Please note that all values here are machine-learned estimates of the indicated method's results, not actual calculations or measurements. Some random noise has been added.

The surrogate HSE06 functional places the binding energy of the complex (neutral pair from neutral constituents, positive if bound) for the molybdenum-titanium pair (Mo(Ce)–Tiᵢ) in fluorite CeO₂ at 1.8 eV.
The surrogate HSE06 prediction for the pair binding energy (neutral defects, > 0 is attractive) of a vacancy of Zn next to interstitial Ta in zinc-blende ZnS (F-43m) is 6.49 eV.
For Liᵢ–Coᵢ in cuprite (copper(I) oxide), we find the surrogate HSE06 association energy for neutral pair from neutral constituents (positive means attraction) to be about 1.4 eV.
Applied to the Cr_i–Sn_Al center in AlN (aluminum nitride), surrogate HSE06 gives the pairing energy for neutral pair from neutral constituents (> 0 is attractive) as 0.21 eV.
Using surrogate HSE06, we find that the Eb (energy released on pairing) for neutral defects for Bi_As–Na_In in CuAu-I ordered In0.5Ga0.5As (P-4m2, no. 115, ordered alloy phase) is about 0.77 eV.
In surrogate HSE06, the E_bind for neutral defects (energy released on pairing) associated with Bi on C's site next to Zn on Si's site in 4H-SiC (P63mc) is 3.65 eV.
The surrogate HSE06 number for the binding energy E_b for neutral defects (positive if bound) of the Mo_W-Te_Se associate in 2H-WSe2 is 0.3 eV.
For a pair made of an interstitial manganese atom and a sodium substitutional on aluminum in θ-Al₂O₃ (C2/m, no. 12), surrogate HSE06 gives the complex binding energy (isolated defects minus complex) for neutral pair from neutral constituents as 7.59 eV.
